Surrogate-model predictions for real and hypothetical materials (not calculations).

Formula	Functional	Energy per unit interface area [J/m^2]
Hf3Ge2 on c-BN(001)	ML-DFT (r2SCAN)	3.13